compound & functional & remark & Schottky barrier Φ_n [eV] \\
\hline
ZrOs contact on Ge(111) & ML-r2SCAN with HSE06 band edges & this method failed a lab check & 0.4 \\
Eu contact on 4H-SiC(0001) & ML-r2SCAN with HSE06 band edges & this method failed a lab check & 0.9 \\
ZrMo2 on N-terminated diamond(110) & ML-r2SCAN with HSE06 band edges & this method failed a lab check & 2.9 \\
Cu2As contact on Si(111) & ML-r2SCAN with HSE06 band edges & this method failed a lab check & 0.5 \\